Estimates for ideal, clean interfaces

We ran ML-predicted r²SCAN+rVV10 on Pmmm KAuO2(010) with a P-6m2 NbN(10-10) overlayer (remark: this method failed a lab check: work of separation) and found that its interfacial work of separation is 0.4 J/m².
We ran ML-predicted r²SCAN+rVV10 on R-3m PtCoO2(11-20) with a Fd-3m YNi2(111) overlayer and found that its interfacial work of separation is 4.2 J/m².
When R-3m Bi4Se3(0001) on Fdd2 Sr3P4(010) is calculated with ML-predicted r²SCAN+rVV10 (remark: this method failed a lab check: work of separation), the interfacial work of separation is 0.5 J/m².
When P2_1 HfZrO4(102) [ferroelectric hafnia (210)] with a Pm-3m LaMg(111) overlayer is calculated with ML-predicted r²SCAN+rVV10 (remark: this method failed a lab check: work of separation), the interfacial work of separation is 2 J/m².
When P-6m2 WC(10-11) with a P6/mmm ZrB2(10-11) overlayer is calculated with ML-predicted r²SCAN+rVV10, the interfacial work of separation is 3.9 J/m².
We ran ML-predicted r²SCAN+rVV10 on Pm-3m ScAl3(110) on Pm-3m CsCl(110) (remark: this method failed a lab check: work of separation) and found that its interfacial work of separation is 0.9 J/m².
When R-3 CaMgC2O6(10-14) with an I-42d SiO2(100) overlayer is calculated with ML-predicted r²SCAN+rVV10, the interfacial work of separation is 1.7 J/m².
We ran ML-predicted r²SCAN+rVV10 on P63/mmc Sm(0001) on P21/c PrCuS2(001) (remark: this method failed a lab check: work of separation) and found that its interfacial work of separation is 2.3 J/m².
We ran ML-predicted r²SCAN+rVV10 on Pm-3m PrMg(110) with a Pm-3m PaIr3(111) overlayer and found that its interfacial work of separation is 3.2 J/m².
We ran ML-predicted r²SCAN+rVV10 on Pm-3m ZrRh3(111) with a P6_422 TaSi2(0001) overlayer and found that its interfacial work of separation is 5.2 J/m².
When Fddd TiSi2(010) on Pnnm FeSe2(001) is calculated with ML-predicted r²SCAN+rVV10 (remark: this method failed a lab check: work of separation), the interfacial work of separation is 2.4 J/m².
We ran ML-predicted r²SCAN+rVV10 on P6_3/mmc InSe(0001) with a Cmcm La3TaO7(110) overlayer and found that its interfacial work of separation is 0.3 J/m².